Estimated by a model fitted to DFT

{"formula": "4H-SiC", "case": "copper substituting for carbon paired with substitutional silicon on the carbon sublattice", "xc": "ML-predicted HSE06", "binding energy of the neutral pair [eV]": 0.7}